Machine-learning estimates, not calculations

ML-estimated HSE06 gives silicon substituting for zirconium paired with a Fe_i interstitial in monoclinic ZrO2 a Fermi-level-dependent binding energy at the host's own trapped hole's level of 0.76 eV.
ML-HSE06 predicts that F on Sb's site next to interstitial F in zinc-blende GaSb has an association energy for F_Sb(+2) + F_i(-1) → F_Sb–F_i(+1) of 1.68 eV.
estimated HSE06 predicts that an Au atom occupying a Ge site next to S at a Ge site in germanium has a pair binding energy for a Fermi level at mid-gap of 1.59 eV.
estimated HSE06 predicts that a Co atom at an interstitial site paired with a Cu atom at an interstitial site in c-Si has a binding energy of the complex formed via Co_i(0) + Cu_i(0) → Co_i–Cu_i(0) of 0.64 eV.
ML-HSE06 predicts that a nearest-neighbor pair of a H atom at an interstitial site and Hf substituting for Mg in rock-salt MgO has a binding energy (positive if they attract) (Hf_Mg(+2) + H_i(-1) → Hf_Mg–H_i(+1)) of 1.98 eV.
surrogate HSE06 gives the Na_Hf substitutional defect paired with Al at a site normally held by Hf at nearest-neighbour distance in monoclinic HfO2 a binding energy of the -2 complex of 1.06 eV.
estimated HSE06 predicts that Se on O's site next to interstitial O in sapphire (Al2O3) has an association energy for Se_O(+1) + O_i(0) → Se_O–O_i(+1) of 1.18 eV.
ML-HSE06 predicts that C substituting for N paired with a F_N substitution in h-BN has a binding energy evaluated at the conduction band's bottom of 0.16 eV.